Estimated by a model fitted to DFT

With ML-estimated HSE06, we obtain for Zn on La's site next to interstitial Li in hexagonal La2O3 a binding energy when E_F lies at mid-gap of 0.77 eV.
With ML-HSE06, we obtain for the nearest-neighbour configuration of the Y_Si substitutional defect and the Al_Si substitutional defect in α-quartz SiO2 (P3221) a complex binding energy for total charge +2 of 1.41 eV.
With ML-estimated HSE06, we obtain for carbon replacing a silicon atom next to an extra, interstitial silicon atom in silicon an energy lowering upon pairing, C_Si(0) + Si_i(-1) → C_Si–Si_i(-1) of 1.48 eV.
Calculations on a nearest-neighbor pair of fluorine at a carbon site and boron on the carbon site in 4H-SiC with surrogate HSE06 yield a binding energy for B_C(-1) + F_C(+1) → B_C–F_C(0) of 1 eV.
With ML-estimated HSE06, we obtain for a Cl interstitial next to a N_i interstitial in MgO (Fm-3m) a binding energy for all-neutral constituents of 1.58 eV.
Calculations on W in place of one La atom paired with Zn at an Al site in rhombohedral LaAlO3 (R-3c) with ML-predicted HSE06 yield a binding energy (positive if they attract) (W_La(-1) + Zn_Al(-1) → W_La–Zn_Al(-2)) of 0.14 eV.
With ML-predicted HSE06, we obtain for a complex of As on the Ca site and N replacing a F atom in fluorite CaF2 a binding energy (positive if they attract) (As_Ca(+2) + N_F(+1) → As_Ca–N_F(+3)) of 1.59 eV.
With ML-estimated HSE06, we obtain for the Se_Sb-Ga_i complex in zinc-blende GaSb a stabilization energy of the pair in Se_Sb(+1) + Ga_i(+1) → Se_Sb–Ga_i(+2) of 0.15 eV.
With ML-HSE06, we obtain for the B_Y-N_i complex in bixbyite Y2O3 a complex binding energy for total charge +3 of 2.03 eV.
With estimated HSE06, we obtain for In on Mo's site next to Nb on Mo's site in bulk 2H-MoS2 a binding energy, neutral complex from neutral partners of -0.15 eV.
Calculations on the Bi_Ge-V_Ge pair in SiGe, ordered as zinc blende (the real alloy is random) with estimated HSE06 yield a binding energy evaluated at the conduction band's bottom of 1.15 eV.
With ML-estimated HSE06, we obtain for Sb on Al's site next to a vacancy of Al in α-Al2O3 a binding energy with pair and constituents neutral of 8.47 eV.
With estimated HSE06, we obtain for the C_Al-Hf_Al complex in wurtzite AlN a binding energy when E_F lies at mid-gap of 0.06 eV.
Calculations on F on O's site next to In on Zr's site in HfZrO4 (Pc) (an ordered alloy) with estimated HSE06 yield a binding energy in the neutral charge state of 5.02 eV.
With surrogate HSE06, we obtain for arsenic replacing an oxygen atom next to cadmium replacing a hafnium atom in polar orthorhombic HfO2 (Pca21) an energy lowering upon pairing, As_O(+5) + Cd_Hf(0) → As_O–Cd_Hf(+5) of 3.63 eV.
Calculations on the Be_i-K_i pair in wurtzite GaN with surrogate HSE06 yield a binding energy for E_F pinned at mid-gap of -0.72 eV.